Formula  Space group  Case  Method  Remark  Result
KNa2YSi6O15  Imma  Zr on Y's site, in the growth that favours it most  ML-r2SCAN with HSE06 band edges  further charges may be stable  defect formation energy with EF halfway between the VBM and CBM -0.90 eV
rhombohedral YBiO3 (yttrium bismuth oxide)  R3c  H interstitial  an ML model of the study of a defect (r2SCAN, against HSE06's band edges)  further charges may be stable  ΔHf of the defect at EF = E_VBM + Eg/2 in its most favorable growth limit 0.70 eV
CuAlO2  P63/mmc  Co on Cu's site, in the growth that favours it most  ML-r2SCAN with HSE06 band edges  further charges may be stable  defect formation energy with EF halfway between the VBM and CBM 1.63 eV
Mg2SeS  P3m1  Li on Mg's site, in the growth that favours it most  ML-r2SCAN with HSE06 band edges  further charges may be stable  defect formation energy with EF halfway between the VBM and CBM 0.27 eV
hexagonal In3PO4  P63  B interstitial, at the chemical potential limit most favorable to the defect  ML-r2SCAN with HSE06 band edges  further charges may be stable  defect formation energy with EF halfway between the VBM and CBM 3.55 eV
SrCuSbOSe2  P21/m  Sb vacancy, in the growth that favours it most  ML-r2SCAN with HSE06 band edges  further charges may be stable  defect formation energy with EF halfway between the VBM and CBM 1.30 eV
monoclinic In2Se5 (indium selenide)  C2/m  In-site Sn  an ML model of the study of a defect (r2SCAN+rVV10, against HSE06's band edges, with one trapped carrier's self-interaction removed)  further charges may be stable  ΔHf of the defect at EF = E_VBM + Eg/2 in its most favorable growth limit 0.33 eV
triclinic Y16Se21S3  P-1  H interstitial  an ML model of the study of a defect (r2SCAN+rVV10, against HSE06's band edges)  further charges may be stable  ΔHf of the defect at EF = E_VBM + Eg/2 in its most favorable growth limit 1.05 eV
orthorhombic plumbous bromide  Pnma  H interstitial  an ML model of the study of a defect (r2SCAN+rVV10, against HSE06's band edges)  further charges may be stable  ΔHf of the defect at EF = E_VBM + Eg/2 in its most favorable growth limit 1.71 eV
monoclinic CsK2BAs2  C2/c  As-site O, at the chemical potential limit most favorable to the defect  ML-r2SCAN+rVV10 with HSE06 band edges  further charges may be stable  defect formation energy with EF halfway between the VBM and CBM 0.79 eV
monoclinic Ba5SrO6 (barium strontium oxide)  C2/m  Ba-site K, at the chemical potential limit most favorable to the defect  ML-r2SCAN with HSE06 band edges  further charges may be stable  defect formation energy with EF halfway between the VBM and CBM -0.80 eV
monoclinic CsRbMoSe4 (cesium rubidium molybdenum selenide)  P21/m  vacant Cs site, at the chemical potential limit most favorable to the defect  ML-r2SCAN with HSE06 band edges  further charges may be stable  defect formation energy with EF halfway between the VBM and CBM 0.70 eV
tetragonal Ca2ThTi8O20 (calcium thorium titanium oxide)  I422  O-site S, at the chemical potential limit most favorable to the defect  ML-r2SCAN with HSE06 band edges  further charges may be stable  defect formation energy with EF halfway between the VBM and CBM 1.02 eV
monoclinic Ca5Ga6O14 (calcium gallium oxide)  P21/c  Ga-site Sr  an ML model of the study of a defect (r2SCAN, against HSE06's band edges)  further charges may be stable  ΔHf of the defect at EF = E_VBM + Eg/2 in its most favorable growth limit 2.06 eV
hexagonal SrCdOS  P63mc  Cu interstitial  an ML model of the study of a defect (r2SCAN, against HSE06's band edges)  further charges may be stable  ΔHf of the defect at EF = E_VBM + Eg/2 in its most favorable growth limit 0.95 eV
rhombohedral Ga3AlO6 (gallium aluminum oxide)  R-3  Al-site Ti, at the chemical potential limit most favorable to the defect  ML-r2SCAN with HSE06 band edges  further charges may be stable  defect formation energy with EF halfway between the VBM and CBM -0.37 eV
orthorhombic Ag4CdP12 (silver cadmium phosphide)  Pbcn  P-on-Cd antisite defect, at the chemical potential limit most favorable to the defect  ML-r2SCAN with HSE06 band edges  further charges may be stable  defect formation energy with EF halfway between the VBM and CBM 1.40 eV
tetragonal AgScS2 (silver scandium sulfide)  P-4m2  Sc-on-Ag antisite defect, at the chemical potential limit most favorable to the defect  ML-r2SCAN with HSE06 band edges  further charges may be stable  defect formation energy with EF halfway between the VBM and CBM 2.30 eV
hexagonal Sb3(TeO6)(NO3)  P63  O self-interstitial, at the chemical potential limit most favorable to the defect  ML-r2SCAN with HSE06 band edges  further charges may be stable  defect formation energy with EF halfway between the VBM and CBM 2.47 eV
YOF  P4/nmm  Pr on Y's site  an ML model of the study of a defect (r2SCAN, against HSE06's band edges, with one trapped carrier's self-interaction removed)  further charges may be stable  ΔHf of the defect at EF = E_VBM + Eg/2 in its most favorable growth limit 0.43 eV
Ca2Ge7O16  P-4b2  Cl on O's site, in the growth that favours it most  ML-r2SCAN with HSE06 band edges  further charges may be stable  defect formation energy with EF halfway between the VBM and CBM 0.63 eV
orthorhombic LiSi2N3  Cmc21  Si-site Ga, at the chemical potential limit most favorable to the defect  ML-r2SCAN with HSE06 band edges  further charges may be stable  defect formation energy with EF halfway between the VBM and CBM 0.13 eV
cubic In3AlN4 (indium aluminum nitride)  P-43m  Al-on-In antisite defect, at the chemical potential limit most favorable to the defect  ML-r2SCAN+rVV10 with HSE06 band edges  further charges may be stable  defect formation energy with EF halfway between the VBM and CBM 0.00 eV
orthorhombic Ag2SnTeS2  Imm2  S-site Cl, at the chemical potential limit most favorable to the defect  ML-r2SCAN+rVV10 with HSE06 band edges  further charges may be stable  defect formation energy with EF halfway between the VBM and CBM 0.73 eV
Y2MgVCuPdO10  P-1  W on O's site, in the growth that favours it most  ML-r2SCAN with HSE06 band edges  further charges may be stable  defect formation energy with EF halfway between the VBM and CBM 6.98 eV
monoclinic YAlZn4Cu2S8  Pc  Cu-on-Zn antisite defect, at the chemical potential limit most favorable to the defect  ML-r2SCAN with HSE06 band edges  further charges may be stable  defect formation energy with EF halfway between the VBM and CBM -0.34 eV
tetragonal Ca3Ti4Hg9S20 (calcium titanium mercury sulfide)  I4/mcm  S-site F, at the chemical potential limit most favorable to the defect  ML-r2SCAN+rVV10 with HSE06 band edges  further charges may be stable  defect formation energy with EF halfway between the VBM and CBM 0.74 eV
trigonal Sr3Be5ZnAs6 (strontium beryllium zinc arsenide)  P31m  Be-site Li  an ML model of the study of a defect (r2SCAN, against HSE06's band edges, with one trapped carrier's self-interaction removed)  further charges may be stable  ΔHf of the defect at EF = E_VBM + Eg/2 in its most favorable growth limit -0.48 eV
orthorhombic Nb2Pd3Se8 (niobium palladium selenide)  Pbam  Se-site O, at the chemical potential limit most favorable to the defect  ML-r2SCAN with HSE06 band edges  further charges may be stable  defect formation energy with EF halfway between the VBM and CBM 1.13 eV
GaNbO4  C2/m  Fe on Ga's site  an ML model of the study of a defect (r2SCAN, against HSE06's band edges)  further charges may be stable  ΔHf of the defect at EF = E_VBM + Eg/2 in its most favorable growth limit 0.28 eV
monoclinic Ge(TeO3)2  P21/c  O-site N, at the chemical potential limit most favorable to the defect  ML-r2SCAN with HSE06 band edges  further charges may be stable  defect formation energy with EF halfway between the VBM and CBM 3.45 eV
PtGeS  Pca21  F on S's site, in the growth that favours it most  ML-r2SCAN with HSE06 band edges  further charges may be stable  defect formation energy with EF halfway between the VBM and CBM 1.09 eV